Predictions of a model fitted to DFT for real and hypothetical materials (not first-principles results)

Crystal  Symmetry  Case  Theory  Remark  Result
Hg₀.₂₅Mg₀.₇₅S₀.₅₆₂₅Te₀.₄₃₇₅–In₀.₅Al₀.₅Sb heterointerface, (110) orientation, at the in-plane lattice constant of InP  -  -  ML-HSE06 + spin-orbit coupling  this method failed a lab check  electron barrier from the first layer into the second 0.25 eV
hexagonal ordered Al₀.₂₅Ga₀.₇₅F₃  #193  native fluorine interstitial (Fᵢ)  ML-r2SCAN with HSE06 band edges  further charges may be stable  transition level above valence band (+1/0) 1.45 eV
YZnTi2  Pmmm  (013) surface  ML-r2SCAN meta-GGA  -  work function 3.54 eV
orthorhombic KNaMgH₄ (potassium sodium magnesium hydride)  #38  -  ML-HSE06 hybrid DFT  -  electronic permittivity 3.00
monoclinic LiPb₂B₅O₁₀  #11  calculated at 300 K  ML-r2SCAN meta-GGA  -  isotopically pure lattice thermal conductivity 1.60 W/(m K)
triclinic zinc thiochromite (ZnCr₂S₄)  #1  -  ML-r2SCAN and HSE06  -  static permittivity 10.4
cubic Zr₈ON₇(100) slab  #225  -  ML-r2SCAN meta-GGA  -  surface energy 1.58 J/m2
rhombohedral Ba₆SrHf(BO₃)₆  #148  antisite strontium on the boron sublattice (Sr_B), under the most favorable growth conditions for the defect  ML-r2SCAN with HSE06 band edges  further charges may be stable  formation energy with Fermi level in mid gap 1.79 eV